Estimates for ideal, clean interfaces

According to estimated r2SCAN+rVV10, PrHg(111) (Pm-3m) on top of ScSe(100) (Fm-3m) has a work of separation of 1.13 J/m².

According to estimated r2SCAN+rVV10, a V(110) coating on ZrSiO4(100) (remark: this method failed a lab check: a work of adhesion's change between two substrates) has a work of separation of 1.82 J/m².

At the estimated r2SCAN+rVV10 level, R-3m GeSb2Te4(0001) on I-42d AgGaTe2(110) shows a work of separation of 0.2 J/m².

At the estimated r2SCAN+rVV10 level, I4/m Ti5Se4(100) on F-43m AlSb(110) (remark: this method failed a lab check: work of separation) shows a work of separation of 0.44 J/m².

At the estimated r2SCAN+rVV10 level, ThIr5(10-10) (P6/mmm) on top of MoS2(0001) (R3m) (remark: this method failed a lab check: work of separation) shows a work of separation of 1.68 J/m².

According to estimated r2SCAN+rVV10, Ir(111) (Fm-3m) on top of IrSi(101) (Pnma) has a work of separation of 4.56 J/m².

At the estimated r2SCAN+rVV10 level, Pnma BeAl2O4(100) on I-42d ZnCN2(100) shows a work of separation of 1.57 J/m².

According to estimated r2SCAN+rVV10, Pbam Ca2SnO4(101) on P63/mmc TlInS2(0001) has a work of separation of 0.4 J/m².